Wherever a method is named below, the value is a machine-learned estimate of what it would give, not a calculation or measurement. Some random noise has been added.

Note on Bi(0001) on NiSi(111) (MnP structure) with 5.3 atoms of Cl per square nanometre where the two meet (remark: not checked against measurements): relaxed separation work with ML-estimated r2SCAN is about 0.3 J/m2.
Within the ML-estimated r2SCAN approximation, the separation energy per unit area (after relaxation, impurity kept on the side that minimizes the energy) for a layer of Cu(111) on a substrate of CaO(001) (rock salt structure) with S at 0.60 monolayer coverage sandwiched between them (remark: not checked against measurements) takes the value about 0.43 J/m2.
Evaluating the relaxed separation energy per unit area for the interface between Ni(111) and Hf-ended orthorhombic perovskite-type SrHfO3(010) containing H at an areal density of 12.0 nm^-2 (remark: this method failed a lab check: a work of adhesion's change between two substrates) with ML-estimated r2SCAN+rVV10 gives 0.7 J/m².
Within the ML-estimated r2SCAN approximation, the bulk-to-interface segregation energy for the Ag interstitial at the boundary between Si(111) and a film of MgPd (remark: an idealized interface) takes the value -1.6 eV.
Note that the ML-estimated HSE06 binding energy (separated minus paired, all defects neutral) for AlN (P63mc) with the Se-on-N substitution sitting right next to the Pd interstitial is 0.2 eV.
The ML-estimated r2SCAN value of the relaxed adhesion energy (work per area to split the interface, minimized over which surface keeps the impurity) for Mo(110) deposited over 9.8e14 atoms/cm² of O on Mo-ended CuAl2-type Mo2B(001) (remark: not checked against measurements) is 2.7 J/m2.
Within ML-estimated r2SCAN, the dopant segregation energy (best interface site relative to the semiconductor interior, negative if the interface is preferred) for an interface between BaGe6 (relaxed from COD 4341768) and Si(001) containing interstitial Fe (remark: an idealized interface) comes to -2.1 eV.
For Re(0001) on MoSi2(001) (molybdenum disilicide structure) with Cl at a coverage of 0.18 ML where the two meet (remark: this method has passed no lab check, and failed one on pairs that react), the impurity-modified work of separation at the ML-estimated r2SCAN+rVV10 level of theory is 2.0 J/m².
The pairwise binding energy obtained with ML-estimated HSE06 for the Ba_Ti substitutional defect adjacent to Se occupying one O site in TiO2 (I41/amd) (remark: all defects neutral) is 1.65 eV.
Checked the ML-estimated r2SCAN interfacial work of separation for Sb(0001) on wurtzite-type AlN(11-20) with F at 8.4 atoms per nm² trapped beneath the film (remark: not checked against measurements) and got about 0.36 J/m2.
For Al(001) deposited over 10.5 atoms/nm² of C on cubic perovskite-type SrVO3(110) (remark: this method has passed no lab check, and failed one on pairs that react), ML-estimated r2SCAN+rVV10 gives the work of separation (relaxed separated slabs minus the joined interface, per unit area, with the impurity on its preferred side) as 1.3 J/m².
Question: For a single S atom replacing O and Mg occupying one Hf site in adjacent positions in the HfO2 (P21/c) lattice, what is the neutral complex binding energy in ML-estimated HSE06? Answer: 1.3 eV.
ML-estimated HSE06 predicts the binding energy (drop in energy from two distant neutral defects to one neutral pair) for an empty Si lattice site as a nearest neighbour of Cr occupying one Si site in SiC (P63mc) to be 1.1 eV.
In the ML-estimated r2SCAN description of the Pb (fcc)/Ge(001) heterointerface hosting Te substituting for Ge (remark: an idealized interface), the bulk-to-interface segregation energy is -3.1 eV.
When the La5Si3/Si(001) heterointerface hosting the Ru interstitial (remark: an idealized interface) is treated with ML-estimated r2SCAN, the interfacial dopant segregation energy is about -2.0 eV.
